Surrogate-model predictions

* orthorhombic CaSO4 (010) on trigonal Ge2As2Te5 (0001): ML-estimated r²SCAN+rVV10 work per unit area to separate the interface into two free surfaces 0.22 J/m²
* tetragonal FePt (001) on cubic Laves phase YPt2 (111): ML-estimated r²SCAN+rVV10 work per unit area to separate the interface into two free surfaces 3.75 J/m²
* orthorhombic ZrGe2 (010) on spinel MgIn2S4 (100): ML-estimated r²SCAN+rVV10 (remark: this method failed a lab check: work of separation) work per unit area to separate the interface into two free surfaces 1.44 J/m²
* cubic LaB6 (111) on orthorhombic Zr3AlN (001): ML-estimated r²SCAN+rVV10 work per unit area to separate the interface into two free surfaces 2.19 J/m²
* Nb (110)/W2B (101) (CuAl2 structure): ML-estimated r²SCAN+rVV10 (remark: this method has passed no lab check, and failed one on pairs that react) reversible work per unit area to separate the interface into two free surfaces 5.41 J/m²
* tetragonal FeF2 (101) on trigonal SrMg2N2 (10-11): ML-estimated r²SCAN+rVV10 work per unit area to separate the interface into two free surfaces 1.39 J/m²
* P4/mbm Ta3B2(111) on P63/mcm Nb5N6(0001): ML-estimated r²SCAN+rVV10 work per unit area to separate the interface into two free surfaces 2.93 J/m²
* P6/mmm ThIr5(10-10) on I-42d MgSiAs2(110): ML-estimated r²SCAN+rVV10 (remark: this method failed a lab check: work of separation) work per unit area to separate the interface into two free surfaces 3.22 J/m²
* orthorhombic TaNi3 (001) on monoclinic Ta2Se3 (10-1): ML-estimated r²SCAN+rVV10 work per unit area to separate the interface into two free surfaces 1.7 J/m²
* Fm-3m ThN(111) on Pm-3m CoAl(110): ML-estimated r²SCAN+rVV10 work per unit area to separate the interface into two free surfaces 3.47 J/m²
* CsCl-type TbZn (110) on cubic TbHg (111): ML-estimated r²SCAN+rVV10 work per unit area to separate the interface into two free surfaces 1.96 J/m²
* Pnma BaI2(100) on Immm Na2PtO2(011): ML-estimated r²SCAN+rVV10 work per unit area to separate the interface into two free surfaces 0.35 J/m²
* monoclinic HfO2 (11-1) on tetragonal InGaSb2 (100) [zincblende (110)]: ML-estimated r²SCAN+rVV10 work per unit area to separate the interface into two free surfaces 0.47 J/m²
* fluorite-type NiSi2 (111) on trigonal La2O3 (0001): ML-estimated r²SCAN+rVV10 (remark: this method failed a lab check: work of separation) work per unit area to separate the interface into two free surfaces 1.74 J/m²
* Pm-3m TmIn3(110) on Fm-3m LuN(100): ML-estimated r²SCAN+rVV10 (remark: this method failed a lab check: work of separation) work per unit area to separate the interface into two free surfaces 1.22 J/m²
* A15 Nb3Au (100) on β-NaN3 (01-12): ML-estimated r²SCAN+rVV10 (remark: this method failed a lab check: work of separation) work per unit area to separate the interface into two free surfaces 1.16 J/m²
* cubic CoAl (110) on hexagonal Nd (0001): ML-estimated r²SCAN+rVV10 work per unit area to separate the interface into two free surfaces 3.06 J/m²
* tetragonal NiSi3P4 (101) on cubic ZnS (110): ML-estimated r²SCAN+rVV10 work per unit area to separate the interface into two free surfaces 1.15 J/m²
* P63/mcm Zr5Al3C(0001) on P42/mnm MoO2(100): ML-estimated r²SCAN+rVV10 work per unit area to separate the interface into two free surfaces 2.85 J/m²
* Pnma TiB(101) on P63/mmc Ti2AlN(0001): ML-estimated r²SCAN+rVV10 work per unit area to separate the interface into two free surfaces 4.77 J/m²
* CsCl-type YbPd (110) on body-centered tetragonal In (001): ML-estimated r²SCAN+rVV10 work per unit area to separate the interface into two free surfaces 1.93 J/m²
* Fm-3m Fe3Al(100) on Fm-3m Ni(110): ML-estimated r²SCAN+rVV10 work per unit area to separate the interface into two free surfaces 4.63 J/m²
* Fm-3m GdSb(100) on Fm-3m NdSe(100): ML-estimated r²SCAN+rVV10 work per unit area to separate the interface into two free surfaces 1.61 J/m²
* rhombohedral MgPSe3 (0001) on trigonal PtS2 (0001): ML-estimated r²SCAN+rVV10 work per unit area to separate the interface into two free surfaces 0.3 J/m²
* tetragonal Co2B (101) on fcc Cu (100): ML-estimated r²SCAN+rVV10 work per unit area to separate the interface into two free surfaces 3.66 J/m²
* TiAl (101)/Ni2B (112) (CuAl2 structure): ML-estimated r²SCAN+rVV10 (remark: this method has passed no lab check, and failed one on pairs that react) reversible work per unit area to separate the interface into two free surfaces 4.41 J/m²
* I4/mcm Ta2B(101) on I4/mmm La2BiO2(101): ML-estimated r²SCAN+rVV10 work per unit area to separate the interface into two free surfaces 2.64 J/m²
* orthorhombic SiS2 (010) on tetragonal CaHI (001): ML-estimated r²SCAN+rVV10 work per unit area to separate the interface into two free surfaces 0.24 J/m²
* pyrite-type PdAs2 (110) on pyrite-type PtAs2 (110): ML-estimated r²SCAN+rVV10 (remark: this method failed a lab check: work of separation) work per unit area to separate the interface into two free surfaces 3.1 J/m²
* I41/amd Sn(100) on C2/m Ni3Sn4(001): ML-estimated r²SCAN+rVV10 work per unit area to separate the interface into two free surfaces 1.38 J/m²
* R-3c TeO3(10-11) on P-3m1 Sm2O2S(0001): ML-estimated r²SCAN+rVV10 work per unit area to separate the interface into two free surfaces 2.29 J/m²
* α-Ti3SiC2 (0001) on hexagonal Sc5Ge3 (0001): ML-estimated r²SCAN+rVV10 work per unit area to separate the interface into two free surfaces 3.43 J/m²